Estimated by a model fitted to DFT

| formula | symmetry | case | method | remark | result |
|---|---|---|---|---|---|
| polar orthorhombic HfO$_{2}$ | - | In$_\text{i}$ diffusion, +3 charge state | ML-predicted HSE06 | - | migration barrier 2.29 eV |
| h-BN | - | complex of S at the N position and Sn at the B position (S$_\text{N}$–Sn$_\text{B}$) | ML-predicted HSE06 | - | pairing energy (neutral defects, energy cost of separating the pair) 3.55 eV |
| β-Si$_{3}$N$_{4}$ | - | complex of Ba at the Si position and Zn at the Si position (Ba$_\text{Si}$–Zn$_\text{Si}$) | ML-estimated HSE06 | - | pairing energy ((Ba$_\text{Si}$–Zn$_\text{Si}$)$^{1+}$ formed from Ba$_\text{Si}^{1+}$ + Zn$_\text{Si}^{0}$, energy cost of separating the pair) 1.65 eV |
| antiferrodistortive SrTiO$_{3}$ | - | complex of Sb at the Sr position and Si at the Ti position (Sb$_\text{Sr}$–Si$_\text{Ti}$) | estimated HSE06 | - | pairing energy ((Sb$_\text{Sr}$–Si$_\text{Ti}$)$^{1-}$ formed from Sb$_\text{Sr}^{1-}$ + Si$_\text{Ti}^{0}$, energy cost of separating the pair) 0 eV |
| cubic Y$_{2}$O$_{3}$ | - | complex of I at the O position and Cl in an interstitial position (I$_\text{O}$–Cl$_\text{i}$) | ML-estimated HSE06 | - | pairing energy (neutral defects, energy cost of separating the pair) 3.08 eV |
| beta-Ga$_{2}$O$_{3}$ | C2/m | complex of F at the O position and Ta at the Ga position (F$_\text{O}$–Ta$_\text{Ga}$) | ML-estimated HSE06 | - | pairing energy ((F$_\text{O}$–Ta$_\text{Ga}$)$^{1+}$ formed from F$_\text{O}^{1+}$ + Ta$_\text{Ga}^{0}$, energy cost of separating the pair) 0.01 eV |
| rhombohedral perovskite LaAlO$_{3}$ | - | complex of Re at the La position and N in an interstitial position (Re$_\text{La}$–N$_\text{i}$) | ML-predicted HSE06 | - | pairing energy ((Re$_\text{La}$–N$_\text{i}$)$^{6+}$ formed from Re$_\text{La}^{4+}$ + N$_\text{i}^{2+}$, energy cost of separating the pair) -0.62 eV |
| 2H-WSe$_{2}$ | - | complex of Ta at the W position and Fe in an interstitial position (Ta$_\text{W}$–Fe$_\text{i}$) | ML-HSE06 | shallow levels aren't counted | (0/1+) donor level above the valence band 0.95 eV |
| WC-type TaN | - | vacancy-mediated vanadium diffusion on the N sublattice | ML-estimated r2SCAN | - | migration barrier 4.66 eV |
| bixbyite In2O3 | Ia-3 | Mo on In's site next to interstitial Cu | ML-HSE06 | - | pairing energy ((Mo$_\text{In}$–Cu$_\text{i}$)$^{2+}$ formed from Mo$_\text{In}^{1+}$ + Cu$_\text{i}^{1+}$, energy cost of separating the pair) -0.04 eV |
| hexagonal GaN | - | complex of Cd at the Ga position and Cl in an interstitial position (Cd$_\text{Ga}$–Cl$_\text{i}$) | ML-predicted HSE06 | - | pairing energy (Fermi energy at the valence band edge, energy cost of separating the pair) 0.47 eV |
| zircon-type ZrSiO$_{4}$ | - | Br$_\text{i}$ diffusion, -1 charge state | ML-HSE06 | - | migration barrier 0.15 eV |
| zinc-blende GaAs | F-43m | In on Ga's site next to Mo on Ga's site | estimated HSE06 | - | pairing energy ((In$_\text{Ga}$–Mo$_\text{Ga}$)$^{1-}$ formed from In$_\text{Ga}^{0}$ + Mo$_\text{Ga}^{1-}$, energy cost of separating the pair) 0.03 eV |
| MgO | Fm-3m | complex of Nb at the Mg position and K in an interstitial position (Nb$_\text{Mg}$–K$_\text{i}$) | ML-estimated HSE06 | shallow levels aren't counted | (3+/4+) transition level above the valence band 2.12 eV |
| Si-I | - | complex of a substitutional Bi dopant and a substitutional Ni dopant (Bi$_\text{Si}$–Ni$_\text{Si}$) | ML-HSE06 | shallow levels aren't counted | (0/1+) donor level above the valence band 0.44 eV |
| α-quartz GeO2 | P3121 | C on Ge's site next to Hf on Ge's site | ML-estimated HSE06 | shallow levels aren't counted | (0/1+) donor level above the valence band 0.94 eV |